ML estimates for materials that may not exist (not simulated directly).

At the ML-r2SCAN+rVV10 level, a neutral S vacancy in AgCu2SiS4 in I-42m (sulfur chemical potential at its upper limit) shows an energy of formation of 1.84 eV.

According to ML-DFT (r2SCAN), a neutral O vacancy in Cs6RuO12 in P-1 (oxygen chemical potential at its upper limit) has an energy of formation of -0.10 eV.

According to ML-DFT (r2SCAN), a neutral Au vacancy in RaSrAuSn3 in Fmmm (Au-rich) has an energy of formation of 1.40 eV.

According to ML-r2SCAN+rVV10, a neutral Cs vacancy in CsRbMgGeTe4 in C2 (cesium chemical potential at its upper limit) has an energy of formation of 3.60 eV.

According to ML-DFT (r2SCAN), a neutral As vacancy in AsAg3S4 in I-42m (arsenic chemical potential at its upper limit) has an energy of formation of 2.84 eV.

At the ML-r2SCAN+rVV10 level, a neutral Ba vacancy in Ba3FeUS6 in R-3c (barium chemical potential at its upper limit) shows an energy of formation of 4.91 eV.

At the ML-r2SCAN+rVV10 level, a neutral Te vacancy in CoAg2Te2 in Pnma (tellurium chemical potential at its upper limit) shows an energy of formation of 1.82 eV.

According to ML-r2SCAN+rVV10, a neutral Hf vacancy in HfF4 in I-43m (Hf-rich) has an energy of formation of 16.49 eV.